# A fitted model's guesses for possibly hypothetical materials (not calculations)

Crystal, Space group, System, Theory, Remark, Result
K2Bi2Ti3O10, Cmc2_1, -, ML-r2SCAN+rVV10, -, "isotope-pure κph at T = 300 K, averaged over directions (BTE, r2SCAN) 1.77 W m-1 K-1"
Lu2ZrO5, Cmcm, -, ML-DFT-r2SCAN, -, effective hole mass 1.80 m₀
a-Ta0.6N0.4O2.5/GaN, -, -, ML-r2SCAN with hybrid band edges, a learned potential made the glass; this method failed a lab check, electron tunneling barrier 1.17 eV
ordered InSb0.125As0.875, F-43m, "migration of the In vacancy, ion charge: 3, path: the easiest", ML-HSE06 on a learned potential's paths, -, migration barrier 1.65 eV
distrontium divanadate, C2/m, vanadium-site Mg, ML-r2SCAN with HSE06 band edges, further charges may be stable, (0/-) level relative to the valence band maximum 2.46 eV
strontium diphosphate(011) slab, Pnma, from the bulk band edges, ML-DFT-HSE06, -, valence band maximum below the vacuum level 6.16 eV
"amorphous silicon-phosphorus-sulfur (33 at.% Si, 20 at.% P and 47 at.% S)", -, -, ML-r2SCAN+D3, a learned potential made the glass, predicted band gap excluding tail states 2.43 eV
TmAlO3, R-3, -, ML-DFT-r2SCAN, -, compression modulus 198 GPa
P42/mnm ZnF2(100) on P4/nmm SmSF(001), -, -, ML-r2SCAN+rVV10 with HSE06 band edges, 4f levels left out, valence band discontinuity ΔEv (positive if higher in ZnF2) -3.01 eV
Ca2ZnSb2, P2_1/c, -, ML-DFT-HSE06, -, predicted energy band gap 0.93 eV
Cs4InI5, I4, -, ML-r2SCAN+rVV10, -, ΔEf -1.49 eV atom⁻¹
hexagonal C (0001)/CaS (100) interface, -, -, ML-r2SCAN+rVV10 with HSE06 band edges, this method failed a lab check, Ec − EF at the interface 2.52 eV